# Surrogate-model predictions (not calculations)

- hexagonal Y5Si4Ni6 in P63/mmc, #194: ML-DFT (r2SCAN) intrinsic resistivity at 300 K 66 μΩ cm
- orthorhombic W8Nb2Ta7Hf7 in Immm, #71: ML-PBEsol + SOC intrinsic resistivity at 300 K 32.1 μΩ cm
- hexagonal MnBaSe3 in P63/mmc, #194: ML-DFT (r2SCAN) intrinsic resistivity at 300 K 130 μΩ cm
- MoSi in Immm: ML-DFT (r2SCAN) intrinsic resistivity at 300 K 24.0 μΩ cm
- tetragonal Al2Ru2Cs in I4/mmm, #139: ML-DFT (r2SCAN) intrinsic resistivity at 300 K 36.7 μΩ cm
- rhombohedral Pt2Zr3N2 in R-3m, #166: ML-DFT (PBEsol) intrinsic resistivity at 300 K 42.7 μΩ cm
- tetragonal Al10CoLa2 in I4/mmm, #139: ML-DFT (r2SCAN) intrinsic resistivity at 300 K 27.0 μΩ cm
- monoclinic TaMnMg4N6 in C2, #5: ML-DFT (PBEsol) intrinsic resistivity at 300 K 87 μΩ cm
- BaCu8P4 in I4/m: ML-DFT (r2SCAN) intrinsic resistivity at 300 K 34.6 μΩ cm
- orthorhombic AlNi6Si in C2221, #20: ML-DFT (r2SCAN) intrinsic resistivity at 300 K 20.9 μΩ cm
- WAl5 in P6322: ML-DFT (r2SCAN) intrinsic resistivity at 300 K 10.8 μΩ cm
- tetragonal Al5RhMg in P4/mmm, #123: ML-DFT (r2SCAN) intrinsic resistivity at 300 K 13.0 μΩ cm
- orthorhombic Al2CoSc in Cmcm, #63: ML-DFT (r2SCAN) intrinsic resistivity at 300 K 27.0 μΩ cm
- Al5Cr3In5Mo3 in P63/m: ML-DFT (PBEsol) intrinsic resistivity at 300 K 102 μΩ cm
- orthorhombic AlLa2As3 in Imm2, #44: ML-DFT (PBEsol) intrinsic resistivity at 300 K 66 μΩ cm
- trigonal Ga2SbSe in P-3m1, #164: ML-DFT (r2SCAN) intrinsic resistivity at 300 K 54 μΩ cm
- rhombohedral In3Se4 in R-3m, #166: ML-DFT (PBEsol) intrinsic resistivity at 300 K 63 μΩ cm
- orthorhombic Au4Ca5 in Cmce, #64: ML-DFT (r2SCAN) intrinsic resistivity at 300 K 32.3 μΩ cm
- LaBiS2 in P4mm: ML-DFT (r2SCAN) intrinsic resistivity at 300 K 34.1 μΩ cm
- orthorhombic HfSc2N3 in Immm, #71: ML-DFT (PBEsol) intrinsic resistivity at 300 K 9.3 μΩ cm
- V4P7 in P-4m2: ML-DFT (PBEsol) intrinsic resistivity at 300 K 60 μΩ cm
- orthorhombic SnIn6TiTa2Sb2 in Immm, #71: ML-DFT (r2SCAN) intrinsic resistivity at 300 K 53 μΩ cm
- cubic Mn3Sb in Pm-3m, #221: ML-DFT (PBEsol) intrinsic resistivity at 300 K 42.6 μΩ cm
- hexagonal Ir3LaP2 in P6/mmm, #191: ML-PBEsol + SOC intrinsic resistivity at 300 K 59 μΩ cm
- Mn2Zn in I4/mmm: ML-DFT (r2SCAN) intrinsic resistivity at 300 K 26.9 μΩ cm
- CaYb3In6Cu2 in Pm: ML-PBEsol + SOC intrinsic resistivity at 300 K 30.5 μΩ cm
- tetragonal Ru8La3P8 in P4/mmm, #123: ML-PBEsol + SOC intrinsic resistivity at 300 K 42.5 μΩ cm
- LaFe2Co11 in P-3m1: ML-DFT (r2SCAN) intrinsic resistivity at 300 K 26.5 μΩ cm
- tetragonal Rh4YLaGe4 in I4/m, #87: ML-PBEsol + SOC intrinsic resistivity at 300 K 33.8 μΩ cm
- tetragonal MnNbHf2 in P4/mmm, #123: ML-DFT (PBEsol) intrinsic resistivity at 300 K 42.8 μΩ cm
- hexagonal Sn3Co2 in P63/mmc, #194: ML-PBEsol + SOC intrinsic resistivity at 300 K 24.2 μΩ cm
- Mo2FeC in P63/mmc: ML-PBEsol + SOC intrinsic resistivity at 300 K 59 μΩ cm